Machine-learning estimates, not calculations

When migration of the N interstitial in β-Ga2O3 (+5 charge state) is calculated with estimated HSE06 hybrid DFT, the migration barrier is 1.66 eV.